Surrogate-model predictions

Calculations on a complex of one Na atom in an interstitial position and Li on the Hf sublattice at nearest-neighbour separation in monoclinic HfO2 with estimated HSE06 (remark: shallow levels aren't counted) yield a transition level above valence band (+1/0) of 0.72 eV.

With estimated HSE06, we obtain for the F_i-Na_i pair in α-Al2O3 (remark: shallow levels aren't counted) a +1/0 thermodynamic level (from VBM) of 1.39 eV.